Surrogate-model predictions

HfO2 in Pca21, C on Hf's site next to Ca on Hf's site by ML-hybrid DFT (HSE06) -> pair binding energy (isolated defects minus complex) for Fermi level at the host's own trapped hole's level 1.31 eV